Task: estimate the ML-RPBE result for BaCoSi2 (101) [Pmmn, no. 59].
Answer: Ead of O using RPBE -1.35 eV